{"formula": "Fe2(TeO4)3", "sg": "R-3", "xc": "ML-r2SCAN+U", "K [GPa]": 70}
{"formula": "La2Zr3Zn13Pd4", "sg": "P-4m2", "xc": "ML-r²SCAN", "K [GPa]": 104}
{"formula": "Mg2VBiPdRu2Pt", "sg": "P4mm", "xc": "ML-r²SCAN", "K [GPa]": 126}
{"formula": "CaIn3O(TaO4)3", "sg": "P2_1/m", "xc": "ML-r2SCAN+U", "K [GPa]": 161}
{"formula": "HfRh5Zn6", "sg": "Cmmm", "xc": "ML-r²SCAN", "K [GPa]": 181}
{"formula": "Mg3ScTa3N8", "sg": "R-3m", "xc": "ML-r²SCAN", "K [GPa]": 187}
{"formula": "TaCr2PtN", "sg": "P4/mmm", "xc": "ML-r²SCAN", "K [GPa]": 222}
{"formula": "Ni7(PO4)6", "sg": "P-1", "xc": "ML-r2SCAN+U", "K [GPa]": 78}